Estimates for ideal, clean interfaces

We ran estimated r2SCAN+rVV10 on cubic Pd3Sn(110) on a tetragonal GeO2(110) substrate (remark: this method failed a lab check: work of separation) and found that its work of separation per unit area is 1.26 J/m^2.

We ran estimated r2SCAN+rVV10 on trigonal SrGeTeO6(0001) on a hexagonal Na3As(0001) substrate and found that its work of separation per unit area is 1.44 J/m^2.